Surrogate-model predictions

compound & theory & remark & work of separation [J/m²] \\
\hline
Pnnm CuSe2(010) on Pmn21 Cu2CdSiS4(010) & ML-r2SCAN+rVV10 & this method failed a lab check: work of separation & 0.3 \\
Cu2MgSiS4(010)/KO(110) interface & ML-r2SCAN+rVV10 & - & 0.7 \\